- InAs0.75P0.25/AlSb on In0.125Ga0.875As(001): ML-HSE06 + spin-orbit coupling (remark: this method failed a lab check) conduction-band edge of AlSb above that of InAs0.75P0.25 0.60 eV
- In0.25Al0.75Sb/In0.5625Al0.4375Sb on InP0.125Sb0.875(001): ML-HSE06 + spin-orbit coupling (remark: this method failed a lab check) conduction-band edge of In0.5625Al0.4375Sb above that of In0.25Al0.75Sb -0.27 eV
- Al0.25In0.75As/CdTe0.375S0.625 heterostructure grown on InAs0.5P0.5(001): ML-HSE06 + spin-orbit coupling (remark: this method failed a lab check) conduction-band edge of CdS0.625Te0.375 above that of In0.75Al0.25As 0.03 eV
- Zn0.625Hg0.375Te/Zn0.1875Cd0.4375Mg0.375Te heterostructure grown on Hg0.1875Zn0.25Cd0.4375Mg0.125Te(001): ML-HSE06 + spin-orbit coupling (remark: this method failed a lab check) conduction-band edge of Zn0.1875Cd0.4375Mg0.375Te above that of Hg0.375Zn0.625Te 0.62 eV
- Cd0.375Mg0.625S0.0625Te0.9375/Cd0.875Mg0.125Se0.25Te0.75 heterostructure grown on CdSe0.0625Te0.9375(001): ML-HSE06 + spin-orbit coupling (remark: this method failed a lab check) conduction-band edge of Cd0.875Mg0.125Se0.25Te0.75 above that of Cd0.375Mg0.625S0.0625Te0.9375 -0.63 eV
- Ga0.5625In0.4375As/Ga0.625In0.375As heterostructure grown on InP(001): ML-HSE06 + spin-orbit coupling (remark: this method failed a lab check) conduction-band edge of In0.375Ga0.625As above that of In0.4375Ga0.5625As 0.00 eV
- Mg0.6875Hg0.3125Te/InSb heterostructure grown on CdTe(001): ML-HSE06 + spin-orbit coupling (remark: this method failed a lab check) conduction-band edge of InSb above that of Hg0.3125Mg0.6875Te -0.58 eV
- Ge0.28125Si0.71875/GaSb0.0625As0.9375 heterostructure grown on Ge(110): ML-HSE06 + spin-orbit coupling (remark: this method failed a lab check) conduction-band edge of GaAs0.9375Sb0.0625 above that of Si0.71875Ge0.28125 0.22 eV
- GaSb0.6875As0.3125/Hg0.0625Cd0.9375S0.25Se0.75 heterostructure grown on AlAs0.25Sb0.75(001): ML-HSE06 + spin-orbit coupling (remark: this method failed a lab check) conduction-band edge of Hg0.0625Cd0.9375S0.25Se0.75 above that of GaAs0.3125Sb0.6875 -0.45 eV
- Si0.375Ge0.625/Ge0.90625Sn0.09375 on Si0.875Sn0.125(001): ML-HSE06 + spin-orbit coupling (remark: this method failed a lab check) conduction-band edge of Ge0.90625Sn0.09375 above that of Si0.375Ge0.625 0.05 eV
- Al0.125Ga0.875Sb/In0.0625Ga0.9375As0.3125Sb0.6875 on In0.875Al0.125As(001): ML-HSE06 + spin-orbit coupling (remark: this method failed a lab check) conduction-band edge of In0.0625Ga0.9375As0.3125Sb0.6875 above that of Al0.125Ga0.875Sb -0.44 eV
- Al0.625In0.375As/Al0.8125In0.1875Sb heterostructure grown on InAs0.4375P0.5625(110): ML-HSE06 + spin-orbit coupling (remark: this method failed a lab check) conduction-band edge of In0.1875Al0.8125Sb above that of In0.375Al0.625As 0.40 eV